| Crystal | Space group | Case | Functional | Remark | Result |
|---|---|---|---|---|---|
| trigonal MgNa2O2 | P-3m1 | V_O (q = 0) defect, under oxygen-rich conditions | ML-r2SCAN+U | - | formation enthalpy 6.0 eV |
| Re(0001) bonded to WO3(001) | - | - | ML-r2SCAN+rVV10 with HSE06 band edges | - | n-type Schottky barrier 0.2 eV |
| β-In0.25Al0.75GaO3/β-In0.5Al1.5O3 (substrate: β-Al0.5In0.5GaO3(010)) | - | - | an ML model of a dielectric-dependent hybrid + spin-orbit coupling | this method failed a lab check | VBM of β-Al0.75In0.25GaO3 relative to β-Al1.5In0.5O3 0.3 eV |
| monoclinic VTaNp9S3 | C2/m | paired S-on-Np and Np-on-S antisites, charge: 0 | ML-r²SCAN | - | formation energy of a close antisite pair 2.7 eV |
| triclinic Th2CeBa3As6 | P-1 | - | ML-r2SCAN+rVV10 | - | estimated band gap E_g 0.7 eV |
| monoclinic Fe11IrHf | C2/m | - | ML-r²SCAN | - | estimated band gap E_g 0.0 eV |
| bilayer VMnP3 | - | - | ML-r2SCAN+rVV10 | this method failed a lab check | ideal work of separation 0.45 J m⁻² |
| Pd2Si/GaN(10-10) interface | - | - | ML-r2SCAN with HSE06 band edges | this method failed a lab check | n-type Schottky barrier 1.0 eV |
| monoclinic GaInMnF6 | C2 | - | ML-r2SCAN+U and HSE06 | - | ε(0) 13 |
| tetragonal Ru2Cu9Nd | I41/amd | - | ML-r²SCAN | - | unscreened plasma frequency 2.9 eV |
| hexagonal InIrZr(21-30) surface | P-62m | - | ML-r²SCAN | - | work function Φ 4.0 eV |
| orthorhombic YLi5S4 | Immm | - | ML-r2SCAN+rVV10 | - | isotope-pure κ_ph at T = 300 K, averaged over directions (BTE, r2SCAN) 5 W/mK |